Estimated by a model fitted to DFT

4H-SiC (P63mc), single Li interstitial as a nearest neighbour of Ga substituting for Si by surrogate HSE06 => stabilization energy of the pair in Ga_Si(-1) + Li_i(+1) → Ga_Si–Li_i(0) 0.78 eV
HfO2, mobile interstitial W carrying total charge 0, monoclinic by ML-HSE06 => migration enthalpy 2.89 eV